Au3Rh3Zn6Sc8Ca4(100) surface in No. 42
functional: ML-DFT (r2SCAN)
E_vac − EF: 3.29 eV